compound, space group, case, theory, remark, result
Sc-Hf-Ru compound ScHfRu, Amm2, -, "ML-r2SCAN, from the Fermi surface", -, average plasma frequency 3.34 eV
niobium nickel palladium germanide Nb₈Ni₂PdGe₄, P6̄, -, ML-DFT (PBEsol), -, compression modulus 197 GPa
a-(Al₂O₃)₀.₃₅₁(GeO₂)₀.₅(ZrO₂)₀.₁₄₉, -, -, ML-r2SCAN+rVV10, a learned potential made the glass, gravimetric density 4.00 g cm⁻³
"AlAsP (P fraction 0.875)/InGaP (In fraction 0.375) heterojunction, pseudomorphic on GaAs(001)", -, -, ML-HSE06 + SOC, this method failed a lab check, conduction band step from AlAs₀.₁₂₅P₀.₈₇₅ to In₀.₃₇₅Ga₀.₆₂₅P 0.48 eV
AlBaSbS₂F₄, P1̄, -, ML-DFT (r2SCAN), without LO-TO splitting, top zone-centre optical mode 632 1/cm
MoTa₂Se₂S₄, P3m1, -, ML-r2SCAN+rVV10, -, predicted bandgap energy 0.00 eV
YSc₄AsPIr₂O₆, Pmm2, -, ML-hybrid DFT (HSE06), -, predicted bandgap energy 0.00 eV
amorphous Zr49Ni33P18, -, -, ML-DFT (r2SCAN), a learned potential made the glass; the modulus is about 15% above a fully relaxed glass's, tensile modulus 116 GPa
Fm-3m CaO(100) on Fm-3m SiF3(100), -, -, ML-r2SCAN+rVV10 with HSE06 band edges, -, valence band step from SiF₃ to CaO 1.71 eV
K₂Rb₂Sb₂O₅, Cm, -, ML-hybrid DFT (HSE06), -, predicted bandgap energy 4.04 eV
amorphous As57Te43, -, -, ML-r2SCAN with HSE06's shift, a learned potential made the glass; this method failed a lab check, predicted Eg (Tauc) 0.67 eV
Nb-Pd-Au compound Nb₂PdAu, P4/mmm, -, ML-DFT (r2SCAN), -, plasma energy ħω_p 6.21 eV
Sc2Sn3Bi, I41/amd, (001) surface, ML-RPBE, -, Ead of N using RPBE -0.03 eV
Pd-Ga-Al compound PdGaAl₄, Cmcm, -, ML-optB86b-vdW, -, ΔHf -0.29 eV atom⁻¹
amorphous Si27S61Te12, -, -, ML-DFT (r2SCAN), a learned potential made the glass, dielectric constant κ (static) 5.85
niobium copper platinum oxide Nb₃Cu₃PtO₁₀, Pm, -, ML-DFT (r2SCAN), -, static k value 45.9
amorphous P0.9Mg0.1O2.4 on 4H-SiC, -, -, ML-r2SCAN with hybrid band edges, a learned potential made the glass; this method failed a lab check, conduction band step from 4H-SiC to P₀.₉Mg₀.₁O₂.₄ 4.65 eV
rubidium nickel bismuth fluoride RbNiBiF₆, Fdd2, -, ML-r2SCAN+U, -, hole effective mass mh* 11.7 mₑ
Cu₂CdGeSe₄ (copper cadmium germanium selenide), I4̄2m, Li at the Cd position, ML-DD-RSH-CAM, further charges may be stable, (0/+) level relative to the valence band maximum 0.01 eV
1L-SnSe on an Os(0001) electrode, -, -, ML-r2SCAN+rVV10 with HSE06 band edges, this method failed a lab check, n-type barrier height 0.72 eV
Ca(OH)Br (calcium hydroxybromide), P3̄m1, (0001) face, ML-r2SCAN+rVV10, -, ionization energy 7.50 eV
V(110) coating on M′-fergusonite-type YTaO₄(1̄11), -, -, ML-r2SCAN+rVV10, this method failed a lab check, work of separation 2.22 J/m²
praseodymium iron nickel phosphide PrFe₃Ni₅P₄, I4/mmm, (102) face, an ML model of the study of adsorption in HSE06+D4 (starting from r2SCAN's structures), -, CO adsorption energy (HSE06+D4) -2.14 eV
CdAl₂Se₄ (cadmium aluminum selenide), I4̄, "Cd-site vacancy, in the growth regime where the defect forms most readily", ML-r2SCAN+rVV10 with HSE06 band edges, further charges may be stable, defect formation enthalpy with the Fermi energy at midgap 1.06 eV